P on As's site in Hf2RhIrAs2 (Pm) (in the growth that favours it most) was studied in ML-r2SCAN with HSE06 band edges (remark: further charges may be stable), where its formation energy ΔEf with the Fermi level at the center of the bandgap equals 0.56 eV.
An Os-for-Si substitution in silicon diselenide (SiSe2) (Ibam, #72) was studied in an ML model of the study of a defect (r2SCAN+rVV10, against HSE06's band edges) (remark: further charges may be stable), where its defect formation energy (DFE) with EF at the center of the band gap, under defect-favoring growth conditions equals 2.25 eV.
A Tb-for-Hg substitution in ordered Mg0.5Hg0.25Cd0.25S (I-42m, #121) (at the allowed chemical potentials that minimize its formation energy) was studied in ML-r2SCAN with HSE06 band edges (remark: further charges may be stable), where its formation energy ΔEf with the Fermi level at the center of the bandgap equals 0.78 eV.
An Al interstitial in ruthenium monosilicide (RuSi) (P213, #198) was studied in an ML model of the study of a defect (r2SCAN, against HSE06's band edges) (remark: further charges may be stable), where its defect formation energy (DFE) with EF at the center of the band gap, under defect-favoring growth conditions equals 5.31 eV.
Within ML-r2SCAN+rVV10 with HSE06 band edges, Cl on the O site in samarium oxychloride (SmOCl) (P4/nmm, #129) (at the allowed chemical potentials that minimize its formation energy) (remark: further charges may be stable) is found to have a formation energy ΔEf with the Fermi level at the center of the bandgap of 0.34 eV.
Within an ML model of the study of a defect (r2SCAN+rVV10, against HSE06's band edges), a P interstitial in Be3B7N7Te3 (P-1, #2) (remark: further charges may be stable) is found to have a defect formation energy (DFE) with EF at the center of the band gap, under defect-favoring growth conditions of 3.90 eV.
A P-for-S substitution in wurtz-stannite Li2CdSiS4 was studied in an ML model of the study of a defect (r2SCAN+rVV10, against HSE06's band edges) (remark: further charges may be stable), where its defect formation energy (DFE) with EF at the center of the band gap, under defect-favoring growth conditions equals 1.40 eV.
Within ML-r2SCAN+rVV10 with HSE06 band edges, Cd on the Se site in ordered Mg0.4Cd0.6Se (I-4m2, #119) (at the allowed chemical potentials that minimize its formation energy) (remark: further charges may be stable) is found to have a formation energy ΔEf with the Fermi level at the center of the bandgap of 1.80 eV.
Within ML-r2SCAN with HSE06 band edges, an Y-for-Sn substitution in TiSnO4 (Cm, #8) (at the allowed chemical potentials that minimize its formation energy) (remark: further charges may be stable) is found to have a formation energy ΔEf with the Fermi level at the center of the bandgap of 1.05 eV.
Interstitial Se in ordered BaSe0.5S0.5 (I41/amd, #141) (at the allowed chemical potentials that minimize its formation energy) was studied in ML-r2SCAN+rVV10 with HSE06 band edges (remark: further charges may be stable), where its formation energy ΔEf with the Fermi level at the center of the bandgap equals 1.41 eV.
Interstitial H in Y2O2(SO4) (C2/c) (in the growth that favours it most) was studied in ML-r2SCAN with HSE06 band edges (remark: further charges may be stable), where its formation energy ΔEf with the Fermi level at the center of the bandgap equals 1.72 eV.
Within an ML model of the study of a defect (r2SCAN+rVV10, against HSE06's band edges), a Bi-for-Se substitution in Au2(SeO3)2(SeO4) (Cmc21, #36) (remark: further charges may be stable) is found to have a defect formation energy (DFE) with EF at the center of the band gap, under defect-favoring growth conditions of 2.24 eV.